We used a machine-learned model to estimate what the named method would give for every value below; these are not calculations or measurements. Some random noise has been added.

Based on surrogate HSE, the complex binding energy (energy cost of separating the pair) for neutral defects for the (Ag(B) + Nbᵢ) complex in c-BN is estimated at about 4.85 eV.
Note that the surrogate r²SCAN+rVV10 film-substrate work of separation (including relaxation, with the impurity remaining on the surface where it is more stable) for a layer of Pd (001) on a substrate of ZnO (10-10) with O at a coverage of 0.36 ML sandwiched between them (remark: this method failed a lab check: a work of adhesion's change between two substrates) is about 1.51 J m⁻².
The interstitial trapping energy (energy before capture minus energy after, neutral charge states throughout) that surrogate HSE assigns to the complex formed when an interstitial Co atom joins a dopant-vacancy complex of composition Sb2V in diamond cubic Si (Fd-3m) is about 3.4 eV.
For tetragonal zirconia-type HfO2 (101) covered first with Ti at an areal density of 5.4 nm^-2 and then with In (101) (remark: not checked against measurements), the surrogate r²SCAN relaxed film-substrate work of separation is 0.8 J m⁻².
Turning to one In atom in place of a host Ge atom where ScGe meets Ge (111) (remark: an idealized interface), the surrogate r²SCAN dopant segregation energy (best interface site relative to the semiconductor interior, negative if the interface is preferred) amounts to -0.5 eV.
In the case of the complex formed by aluminum replacing gallium and tantalum at an interstitial site in wurtzite gallium nitride (P63mc), the binding energy for neutral defects (isolated defects minus complex) from surrogate HSE is about 1.28 eV.
The predicted complex binding energy (neutral pair from neutral constituents, isolated defects minus complex) for Cr on Ge's site next to interstitial C in zinc-blende SiGe (F-43m, an ordered alloy), using surrogate HSE, is 2.73 eV.
With exchange and correlation described by surrogate r²SCAN, the segregation energy (best interface site versus semiconductor bulk, negative values favour pile-up) for interstitial vanadium at the interface of Zn on Ge (001) (remark: an idealized interface) is -2.2 eV.
For the Te_O–As_O center in monoclinic HfO2, we find the surrogate HSE binding energy for neutral defects (positive if bound) to be 1.31 eV.
Next is the Cu_Al-V_Al complex in corundum (aluminum(III) oxide), where surrogate HSE puts the complex binding energy (> 0 is attractive) for neutral pair from neutral constituents at 1.05 eV.
The surrogate HSE number for the association energy (neutral pair from neutral constituents, energy cost of separating the pair) of C on B's site next to interstitial Cr in cubic BAs (F-43m) is about 0.70 eV.
